These calculated values have been blurred a little, so none is exact.

Evaluating the E_seg relative to the bulk for As substituting for Si in plane 4 (site 1, 4 Si neighbors) at the a-Ti₀.₃₃Si₀.₆₇/Si interface, sample 3 with approximate r²SCAN (VASP, unrelaxed, k points: 8) gives about -0.51 eV.
Density functional theory with approximate HSE06 + SOC puts the E_seg relative to the bulk for P_Si on the film side of the a-Ti₀.₅₀(Si,Ge)0.50/Si₀.₅Ge₀.₅ contact (wide sample 3, site 21, neighbors: 6 Ti + 1 Ge + 1 Si) at about -1.24 eV.
When the Se-for-Ge substitution at site 3 in plane 1 of the a-Ti₀.₃₃(Si,Ge)0.67-on-Si₀.₅Ge₀.₅ contact (coordination 1 Ti + 2 Ge + 1 Si, sample 2) is treated with approximate HSE06 + SOC, the E_seg relative to the bulk is about -1.33 eV.
According to approximate r²SCAN (Ansatz, on VASP's structure), the E_seg relative to the bulk for B_Si at the a-Ti₀.₅₀Si₀.₅₀/Si contact (sample 15, plane 2, site 4, neighbours: 1 Ti, 4 Si) equals about -0.11 eV.
We report the approximate r²SCAN (Ansatz, unrelaxed, cells: 4) E_seg relative to the bulk for the P-on-Si substitution with 2 Ti, 1 Ge and 3 Si neighbours at the a-Ti₀.₅₀(Si,Ge)0.50-on-Si₀.₅Ge₀.₅ contact (layer 1, site 1, sample 4) as about -0.67 eV.
[approximate HSE06 + SOC] The E_seg relative to the bulk for B substituting for Si in plane 4 (site 1, 4 Si neighbors) at the a-Ti₀.₅₀Si₀.₅₀/Si interface, sample 5 is about -1.1 eV.
Approximate HSE06 + SOC E_seg relative to the bulk for P substituting for Si in plane 3 (site 4, 4 Si neighbors) at the a-Ti₀.₅₀Si₀.₅₀/Si interface, sample 14: about -0.90 eV.
What does approximate HSE06 + SOC give for the E_seg relative to the bulk of As for Si in the film (site 22, with 7 Ti, 1 Ge and 1 Si as neighbours) at a contact of amorphous Ti0.50(Si,Ge)0.50 on Si0.5Ge0.5, wide sample 4? -0.89 eV.
[approximate r²SCAN (VASP, relaxed)] The E_seg relative to the bulk for Ga for Si in plane 4 (site 4, with 4 Si as neighbours) at a contact of amorphous Ti0.33Si0.67 on Si, sample 2 is -0.66 eV.
In the approximate r²SCAN (Ansatz, unrelaxed) description of P for Si in plane 2 (site 4, with 1 Ni and 4 Si as neighbours) at a contact of amorphous Ni0.50Si0.50 on Si, sample 2, the E_seg relative to the bulk is about -0.3 eV.
The approximate r²SCAN (VASP, relaxed, cells: 2) data give the E_seg relative to the bulk for B substituting for Si in the film (site 1, 2 Ti and 4 Si neighbors) of the amorphous Ti₀.₅₀Si₀.₅₀/Si contact (wide sample 4) as about -0.97 eV.
Checked the approximate r²SCAN (Ansatz, on VASP's structure, k points: 4) E_seg relative to the bulk for the sulfur dopant replacing silicon at film site 2, next to 5 Ti and 3 Si atoms, in sample 1 of an amorphous Ti₀.₅₀Si₀.₅₀ contact to silicon and got -1.9 eV.
Using approximate HSE06 + SOC, we find that the E_seg relative to the bulk for the B-on-Si substitution with 1 Ti, 1 Ge and 3 Si neighbours at the a-Ti₀.₅₀(Si,Ge)0.50-on-Si₀.₅Ge₀.₅ contact (layer 2, site 2, sample 4) is -1.0 eV.
The approximate r²SCAN (Ansatz, on VASP's structure) prediction for the E_seg relative to the bulk of B substituting for Si in plane 5 (site 2, 4 Si neighbors) at the a-Ti₀.₅₀Si₀.₅₀/Si interface, sample 10 is about -0.4 eV.
For the E_seg relative to the bulk of Ga substituting for Si in plane 2 (site 2, 4 Si neighbors) at the a-Ti₀.₃₃Si₀.₆₇/Si interface, sample 4, approximate r²SCAN (VASP, unrelaxed, k points: 4) yields about -0.42 eV.
Here the E_seg relative to the bulk for the Sb-on-Si substitution with 3 Ti, 2 Ge and 1 Si neighbours at the a-Ti₀.₆₂(Si,Ge)0.38-on-Si₀.₅Ge₀.₅ contact (layer 1, site 1, sample 3) is given by approximate r²SCAN (VASP, relaxed, cells: 2, spin orbit: False) as -1.53 eV.
Within the approximate r²SCAN (VASP, relaxed) approximation, the E_seg relative to the bulk for the Al-for-Ge substitution at site 4 in plane 3 of the a-Ti₀.₃₃(Si,Ge)0.67-on-Si₀.₅Ge₀.₅ contact (coordination 1 Ti + 1 Ge + 3 Si, sample 4) takes the value about -0.59 eV.
